Machine-learning estimates, not calculations

{"formula": "Al(001) on Si-ended Mo5Si3(110) (W5Si3 structure)", "xc": "ML-estimated r2SCAN+rVV10", "remark": "this method has passed no lab check, and failed one on pairs that react", "interface separation energy [J/m²]": 2.14}
{"formula": "calcium (111) coating on aluminum phosphate (10−12)", "xc": "ML-estimated r2SCAN+rVV10", "remark": "this method failed a lab check: a work of adhesion's change between two substrates", "interface separation energy [J/m²]": 1.66}
{"formula": "cubic Co2MnSi (110) deposited on orthorhombic bismuth tantalate (010)", "xc": "ML-estimated r2SCAN+rVV10", "remark": "this method failed a lab check: work of separation", "work of separation per unit area [J/m²]": 0.74}
{"formula": "cubic lanthanum aluminate (100) deposited on tetragonal copper cadmium tin sulfide (001)", "xc": "ML-estimated r2SCAN+rVV10", "work of separation per unit area [J/m²]": 0.96}
{"formula": "monoclinic molybdenum dioxide (010) deposited on columbite-type magnesium niobate (100)", "xc": "ML-estimated r2SCAN+rVV10", "remark": "this method failed a lab check: work of separation", "work of separation per unit area [J/m²]": 0.81}
{"formula": "orthorhombic LaRh (010) deposited on orthorhombic FeAl3Si2 (110)", "xc": "ML-estimated r2SCAN+rVV10", "work of separation per unit area [J/m²]": 1.99}
{"formula": "tetragonal Y2BiO2 (001) deposited on cubic TaIr3 (111)", "xc": "ML-estimated r2SCAN+rVV10", "work of separation per unit area [J/m²]": 3.08}
{"formula": "tetragonal manganese(II) fluoride (100) deposited on cubic barium magnesium tungstate (110)", "xc": "ML-estimated r2SCAN+rVV10", "work of separation per unit area [J/m²]": 1.12}
{"formula": "titanium aluminide (101) coating on sodium chloride (110)", "xc": "ML-estimated r2SCAN+rVV10", "remark": "this method failed a lab check: a work of adhesion's change between two substrates", "interface separation energy [J/m²]": 0.58}
{"formula": "monoclinic hafnium triselenide (101) deposited on tetragonal zinc tin phosphide (100)", "xc": "ML-estimated r2SCAN+rVV10", "work of separation per unit area [J/m²]": 0.71}
{"formula": "hexagonal manganese arsenide (10-10) deposited on trigonal thulium oxysulfide (01-11)", "xc": "ML-estimated r2SCAN+rVV10", "remark": "this method failed a lab check: work of separation", "work of separation per unit area [J/m²]": 0.91}
{"formula": "trigonal CaMg2Bi2 (0001) deposited on cubic indium phosphide (111)A", "xc": "ML-estimated r2SCAN+rVV10", "work of separation per unit area [J/m²]": 1.02}
{"formula": "Pm-3m SmRh(110) on P4/mcc TaTe4(100)", "xc": "ML-estimated r2SCAN+rVV10", "work of separation per unit area [J/m²]": 1.65}
{"formula": "trigonal tantalum hemicarbide (0001) deposited on tetragonal titanium diantimonide (112)", "xc": "ML-estimated r2SCAN+rVV10", "work of separation per unit area [J/m²]": 3.67}
{"formula": "cubic LaRu2 (111) deposited on trigonal magnesium antimonide (0001)", "xc": "ML-estimated r2SCAN+rVV10", "remark": "this method failed a lab check: work of separation", "work of separation per unit area [J/m²]": 2.22}
{"formula": "face-centered cubic gold (110) deposited on rhombohedral indium fluoride (10-14)", "xc": "ML-estimated r2SCAN+rVV10", "remark": "this method failed a lab check: work of separation", "work of separation per unit area [J/m²]": 0.78}